K2MgSn2Sb6N2 (C2) (temperature: 300) was studied in ML-DFT-r2SCAN, where its Tr(κL)/3 of the isotopically pure material at 300 K (BTE, r2SCAN functional) equals 1.25 W/m·K. amorphous SrSiZrOxNy (Sr:Si:Zr = 44:31:25, O:N = 94:6) was studied in ML-r²SCAN+rVV10 (remark: a learned potential made the glass), where its ΔE_form equals -3.23 eV/atom.